BaAg5(0001) on top of CuGaS2(110) | ML-r2SCAN+rVV10 with HSE06 band edges (remark: this method failed a lab check) | electron injection barrier 1.11 eV
YSi(111) on top of MoO3(100) | ML-r2SCAN+rVV10 with HSE06 band edges (remark: this method failed a lab check) | electron injection barrier 0.21 eV
SrPd2(100) on top of Si2N2O(110) | ML-r2SCAN+rVV10 with HSE06 band edges (remark: this method failed a lab check) | electron injection barrier 3.45 eV
AuSn(0001) on top of Zn3P2(101) | ML-r2SCAN+rVV10 with HSE06 band edges (remark: this method failed a lab check) | electron injection barrier 0.80 eV